Rough figures, taken from calculations and perturbed at random.

Next is a-Sc0.8Ta0.2O1.7 in contact with Ge (remark: a learned potential made the glass; this method failed its lab check), where approximate r2SCAN with hybrid band edges puts the valence band offset E_v(Ge) − E_v(Sc0.8Ta0.2O1.7) at about 2.8 eV.
The approximate r2SCAN meta-GGA prediction for the binding energy (Ge_La^{+} + N_O^{2+} ⇌ (Ge_La–N_O)^{3+}, energy cost of separating the pair) of the N–Ge complex (N_O–Ge_La) in hexagonal La2O3 (remark: the host may rearrange around N_O(+2)) is about 0.93 eV.
Within approximate HSE06+SOC, the conduction band offset E_c(MgTe) − E_c(CdS0.3125Te0.6875) for the CdS0.3125Te0.6875–MgTe heterointerface, strained to CdTe (001) comes to 1.35 eV.
For vacancy-mediated Mn diffusion on the Ti sublattice in Ti (P63/mmc, no. 194, hcp), approximate r2SCAN meta-GGA gives the diffusion activation energy as 2.8 eV.
Question: For F migration by the interstitial mechanism in Al2O3 (C2/m, θ-phase, charge -1), what is the three-dimensional diffusion barrier (upper limit) in approximate r2SCAN meta-GGA? Answer: about 2.0 eV.
The predicted work of separation (WoS) for the Pb(111)–CoSi(001) (FeSi structure) interface, using approximate r2SCAN+rVV10, is 1.3 J/m².
Checked the approximate r2SCAN with HSE06 band edges n-type barrier height for TaPt2 on 4H-SiC(000-1) (remark: this method failed its lab check) and got 1.4 eV.
Going by approximate HSE06 hybrid DFT, the double donor level (2+/+) below E_c for Mg on Ti's site next to interstitial H in rutile TiO2 (P42/mnm) (remark: sensitive to the host's soft mode; the host may rearrange around Mg_Ti–H_i(+2); the host may rearrange around Mg_Ti–H_i(+1)) should be about 3.6 eV.
Based on approximate HSE06 hybrid DFT, the acceptor level (0/-) above E_v for the Ti–B complex (Ti_Hf–B_Si) in HfSiO4 (I41/amd, no. 141) is estimated at 1.23 eV.
Approximate HSE06 hybrid DFT | the bromine interstitial defect at the interface formed by Si0.75Ge0.25 on the (110) face of silicon (1.19×10¹⁴ atoms/cm²) (remark: another sort of site lies lower; the alloy is an ordered stand-in) | energy on the Ge site in the first atomic layer of Si0.75Ge0.25 relative to the main interface site | -0.06 eV
According to approximate PBE0, the double donor level (2+/+) above E_v for the Ta–Sr complex (Ta_Hf–Sr_Hf) in monoclinic HfO2 (remark: the host may rearrange around Sr_Hf–Ta_Hf(+2); the host may rearrange around Sr_Hf–Ta_Hf(+1)) equals about 1.30 eV.
